Estimated by a model fitted to DFT

Q: What does surrogate HSE give for the V$_{Hf}$-O$_{i}$ associate in monoclinic hafnium oxide?
A: The complex binding energy (positive means attraction) for V$_{Hf}^{-2}$ + O$_{i}^{0}$ -> (V$_{Hf}$–O$_{i}$)$^{-2}$ is 2.07 eV.

Q: What does ML-HSE give for La on Hf's site next to interstitial O in HfZrO4 (space group Pc) (an ordered alloy)?
A: The complex binding energy (positive means attraction) for La$_{Hf}^{-1}$ + O$_{i}^{+2}$ -> (La$_{Hf}$–O$_{i}$)$^{+1}$ is 0.95 eV.

Q: What does ML-predicted HSE give for the Ca$_{Zn}$-Sc$_{Zn}$ associate in wurtzite zinc oxide (space group P6$_3$mc, No. 186)?
A: The complex binding energy (positive means attraction) for n-type limit, E$_F$ = E$_c$ is 0.06 eV.

Q: What does surrogate HSE give for the Be$_{Zn}$-Na$_{i}$ associate in IGZO (InGaZnO$_4$) (space group P2/m, No. 10) (ordered alloy)?
A: The complex binding energy (positive means attraction) for Be$_{Zn}^{0}$ + Na$_{i}^{+1}$ -> (Be$_{Zn}$–Na$_{i}$)$^{+1}$ is 0.25 eV.